Estimates, from a fitted model

Columns: ML-estimated thermal conductivity [W/(cm K)]; ML-estimated Debye temperature [kelvin]
BaW6S8 = 0.0242 254
YbMn3P3S10 = 0.0267 250
SnHgS2 = 0.0174 160
FeCu7S8F8 = 0.0171 277
Ba0.34Cd0.66F2 = 0.0175 283
Eu4Lu3Fe5O18 = 0.0410 412
BaH8SeO8 = 0.0094 286
DyScSe3 = 0.0127 252
K2PdI6 = 0.0069 110
Ge0.9Mg0.1 = 0.144 317
Tl4Sn0.5Ge0.5Te3 = 0.00387 126
CdIn4Sb4S = 0.0257 193
Mg2.91Hg0.09Te4 = 0.0114 187
Sc0.99Yb0.01BO3 = 0.218 716
TiS0.4O1.6 (P42/nmc, no. 137) = 0.0456 526
AgFe5Se8 = 0.0194 226
GeO0.9Te0.1 (Pnma, no. 62) = 0.0208 298
Ca0.83Zn0.17F2 = 0.0270 443
Sc4Be2Si2SeS13 = 0.0174 371
Cs9Dy6BiSe6S9 = 0.0074 186
AgRhSe2 = 0.0125 185
Sr3Ga2N4 = 0.0296 389
Ba3Sc2Rh2O9 = 0.0267 411
Ca2FeAsO6 = 0.0412 563